ML-r2SCAN+rVV10 predicts that B63C37 glass (density 2.342 g/cm³) (remark: a learned potential made the glass) has a Young's modulus of 312 GPa.